ML estimates for possibly hypothetical materials:

Formula; Functional; Remark; Electron barrier from the first layer into the second [eV]
β-Al0.25In0.25Ga1.5O3/β-Al0.5In0.5GaO3 interface on β-Al0.25Ga1.75O3(010); an ML model of a dielectric-dependent hybrid + SOC; this method failed a lab check; -0.12
PbHf0.5Sn0.5O3/PbHfO3 on LaInO3(001); an ML model of a dielectric-dependent hybrid + SOC; this method failed a lab check; 0.15
BaHf0.5Ti0.5O3/Ba0.5Sr0.5Hf0.75Sn0.25O3 on BaSnO3(001); an ML model of a dielectric-dependent hybrid + SOC; this method failed a lab check; 1.84
Ba0.5Sr0.5Hf0.5Ti0.5O3/La0.5Bi0.5Al0.25Sc0.75O3 interface on NaTaO3(001); an ML model of a dielectric-dependent hybrid + SOC; this method failed a lab check; 0.23